Ba2ZrS4(001)/V3Sb(110) interface by ML-r2SCAN+rVV10 (remark: this method failed a lab check) -> work of separation 2.09 J/m²
Sr2Sn(001)/SrF2(111) interface by ML-r2SCAN+rVV10 (remark: this method failed a lab check) -> work of separation 0.55 J/m²
Au(110)/InN(10-10) interface by ML-r2SCAN+rVV10 (remark: this method failed a lab check) -> work of separation 1.91 J/m²
TaO2(100)/BaMg2As2(0001) interface, coincidence cell 3 by ML-r2SCAN+rVV10 (remark: this method failed a lab check) -> work of separation 0.82 J/m²
GaAs(111)B/As2SO6(001) interface by ML-r2SCAN+rVV10 (remark: this method failed a lab check) -> work of separation 0.32 J/m²
bcc W(110)/MgTa2O6(101) interface by ML-r2SCAN+rVV10 (remark: this method failed a lab check) -> work of separation 1.73 J/m²
BiOF(001)/GaAs(110) interface by ML-r2SCAN+rVV10 (remark: this method failed a lab check) -> work of separation 0.44 J/m²
Sc2C(0001)/LaBr3(10-10) interface by ML-r2SCAN+rVV10 (remark: this method failed a lab check) -> work of separation 0.89 J/m²
CuTe(001)/Si(110) interface, coincidence cell 4 by ML-r2SCAN+rVV10 (remark: this method failed a lab check) -> work of separation 0.63 J/m²
LiPb(11-20)/MgSe2(100) interface by ML-r2SCAN+rVV10 (remark: this method failed a lab check) -> work of separation 1.07 J/m²
SiO2(101) [I-42d]/1T'-MoTe2(001) interface by ML-r2SCAN+rVV10 (remark: this method failed a lab check) -> work of separation 0.66 J/m²
Ni3C(01-12)/HfSiO4(101) interface by ML-r2SCAN+rVV10 (remark: this method failed a lab check) -> work of separation 1.87 J/m²
RhSi(111)/PbSe(111) interface by ML-r2SCAN+rVV10 (remark: this method failed a lab check) -> work of separation 1.38 J/m²
MgAu(110)/CoAl2O4(110) interface by ML-r2SCAN+rVV10 (remark: this method failed a lab check) -> work of separation 1.53 J/m²
KF(100)/Xe(111) interface by ML-r2SCAN+rVV10 (remark: this method failed a lab check) -> work of separation 0.12 J/m²
RbF(100)/monoclinic ZrO2(11-1) interface by ML-r2SCAN+rVV10 (remark: this method failed a lab check) -> work of separation 0.57 J/m²
P21/c La2SiO5(100) on P-4m2 Ga2AsP(112) [zincblende (110)] by ML-r2SCAN+rVV10 (remark: this method failed a lab check) -> work of separation 0.91 J/m²
P63/mmc Ta3AlC2(0001) on P3221 SiO2(10-10), fit 4 by ML-r2SCAN+rVV10 (remark: this method failed a lab check) -> work of separation 3.56 J/m²
LiZn(100)/SiC(110) [F-43m] interface by ML-r2SCAN+rVV10 (remark: this method failed a lab check) -> work of separation 2.24 J/m²
Ti5Si4(001)/Na3OCl(110) interface, coincidence cell 2 by ML-r2SCAN+rVV10 (remark: this method failed a lab check) -> work of separation 1.72 J/m²
LuMg(100)/ScF3(110) interface by ML-r2SCAN+rVV10 (remark: this method failed a lab check) -> work of separation 1.43 J/m²
GdScO3(100)/Bi2O2Se(112) interface, coincidence cell 2 by ML-r2SCAN+rVV10 (remark: this method failed a lab check) -> work of separation 1.10 J/m²
Ca2SiO4(010)/Ba2ZnBi2(010) interface by ML-r2SCAN+rVV10 (remark: this method failed a lab check) -> work of separation 0.87 J/m²
CaS(100)/Zr(10-11) interface, coincidence cell 2 by ML-r2SCAN+rVV10 (remark: this method failed a lab check) -> work of separation 1.48 J/m²
I4/mmm In(101) on P-3m1 Ge2Sb2Te5(0001) by ML-r2SCAN+rVV10 (remark: this method failed a lab check) -> work of separation 0.48 J/m²
Mo3Ga(110)/monoclinic BiVO4(010) interface by ML-r2SCAN+rVV10 (remark: this method failed a lab check) -> work of separation 2.47 J/m²
P-3m1 Pr2O3(0001) on Pnma Ca3AsN(100) by ML-r2SCAN+rVV10 (remark: this method failed a lab check) -> work of separation 0.80 J/m²
R-3m Pt3Te4(0001) on P4/nmm SrHBr(001) by ML-r2SCAN+rVV10 (remark: this method failed a lab check) -> work of separation 0.23 J/m²
I4/mcm KN3(100) on I41/amd Mo2N(001), fit 4 by ML-r2SCAN+rVV10 (remark: this method failed a lab check) -> work of separation 0.97 J/m²
Zr3AlN(021)/Bi2S3(100) interface, coincidence cell 2 by ML-r2SCAN+rVV10 (remark: this method failed a lab check) -> work of separation 2.81 J/m²
I-42m Cu2HgSiTe4(001) on Fd-3m ZnGa2O4(100) by ML-r2SCAN+rVV10 (remark: this method failed a lab check) -> work of separation 0.95 J/m²
R-3 CaSnO3(01-12) on Pm-3m BaZrO3(100) by ML-r2SCAN+rVV10 (remark: this method failed a lab check) -> work of separation 2.19 J/m²